Task: estimate the ML-PBEsol result for Tc₃O₄F [#63].
Answer: net magnetization 0.00 μ_B/atom

Task: estimate the ML-HSE06 result for Ca₂NbMoO₆ [#225].
Answer: net magnetization 0.00 μ_B/atom

Q: What does ML-r2SCAN give for Tl4La3F10 [Fmm2]?
A: The net magnetization is 0.00 μ_B/atom.

Q: What does ML-r2SCAN+rVV10 give for Ba₂LaN₃ [#29]?
A: The net magnetization is 0.00 μ_B/atom.

Task: estimate the ML-r2SCAN result for ordered Hf₁.₅Zr₀.₅N [#38].
Answer: net magnetization 0.00 μ_B/atom

Task: estimate the ML-r2SCAN+rVV10 result for MnAl2Ag2GeS7 [I-4].
Answer: net magnetization 0.00 μ_B/atom

Task: estimate the ML-r2SCAN result for Cu₄RhTe₂ [#194].
Answer: net magnetization 0.00 μ_B/atom

Task: estimate the ML-r2SCAN result for Y₂MoO₅ [#62].
Answer: net magnetization 0.00 μ_B/atom